# Surrogate-model predictions for possibly hypothetical materials (not first-principles results)

crystal; space group; functional; result
Sc3In/CdZnTe2 (001) Schottky junction; -; ML-r2SCAN meta-GGA; interface energy per unit area -0.77 J/m^2
Pt8Ga2V; C2/m; ML-r2SCAN meta-GGA; plasma frequency ωp 2.78 eV